Surrogate-model predictions

With ML-estimated r²SCAN+rVV10, we obtain for La$_{2}$O$_{2}$S(0001) deposited on CuCrO$_{2}$(1$\bar{1}$02) a work of separation of 1.24 J/m².